Formula & Space group & System & Theory & Remark & Result \\
\hline
crystalline Ti3MoN4 on amorphous ZrO2 with 4.5 O/nm² between them & - & - & ML-r2SCAN & a learned potential made the glass; this method failed a lab check & effective work function (EWF) 4.80 eV \\
copper metavanadate (CuV₂O₆) & No. 14 & neutral point defect Va_Cu, copper chemical potential at its upper limit & ML-r2SCAN & - & energy of formation 3.53 eV \\